Estimated by a model fitted to DFT

## KCl(100) [Fm-3m] covered by NbRh3(100) [Pm-3m]
ML-r2SCAN+rVV10 results
remark: this method failed a lab check: work of separation
W_sep: 0.6 J/m²

## P63/mmc Ru(10-10) on Pna21 MgGeN2(100)
ML-r2SCAN+rVV10 results
remark: this method failed a lab check: work of separation
W_sep: 2.8 J/m²

## HfO2(100) [P42/nmc] covered by Mo3Ga(110) [Pm-3n]
ML-r2SCAN+rVV10 results
remark: this method failed a lab check: work of separation
W_sep: 2.2 J/m²

## PbTi3O7(100) [P21/m] covered by Ga2AsP(100) [P-4m2] [zincblende (110)]
ML-r2SCAN+rVV10 results
W_sep: 0.9 J/m²

## Al2O3(0001) [R-3c] covered by Pd3B(010) [Pnma]
ML-r2SCAN+rVV10 results
remark: this method failed a lab check: work of separation
W_sep: 1.5 J/m²

## Ti3Ge(110) [I-4] covered by HoTl(110) [Pm-3m]
ML-r2SCAN+rVV10 results
W_sep: 2.4 J/m²

## Fe(110) in contact with CoSi2(111) (fluorite structure)
ML-r2SCAN+rVV10 results
remark: this method has passed no lab check, and failed one on pairs that react
W_sep: 3.8 J/m²

## AgBr(100) [Fm-3m] covered by Au(110) [Fm-3m]
ML-r2SCAN+rVV10 results
remark: this method failed a lab check: work of separation
W_sep: 1.2 J/m²

## Hf2Te(100) [C2/m] covered by ZrPtGe(100) [Pnma]
ML-r2SCAN+rVV10 results
W_sep: 2.3 J/m²

## AgLaOS(102) [P4/nmm] covered by SrHCl(001) [P4/nmm]
ML-r2SCAN+rVV10 results
W_sep: 0.7 J/m²

## Hf(0001) in contact with HfC(110) (rock salt structure)
ML-r2SCAN+rVV10 results
remark: this method has passed no lab check, and failed one on pairs that react
W_sep: 4.7 J/m²

## Sr2NI(10-14) [R-3m] covered by TlBiTe2(0001) [R-3m]
ML-r2SCAN+rVV10 results
W_sep: 0.3 J/m²

## Ce(111) on LiTaO3(10−10) (lithium niobate structure)
ML-r2SCAN+rVV10 results
remark: this method failed a lab check: a work of adhesion's change between two substrates
W_sep: 1.9 J/m²

## I4/mcm TiSb2(112) on P63/m Ti3Se4(10-10)
ML-r2SCAN+rVV10 results
W_sep: 1.4 J/m²

## Fm-3m CaS(100) on Fm-3m BaTe(100)
ML-r2SCAN+rVV10 results
W_sep: 0.4 J/m²

## Sn(110) [I41/amd] covered by LaSb(100) [Fm-3m]
ML-r2SCAN+rVV10 results
W_sep: 0.9 J/m²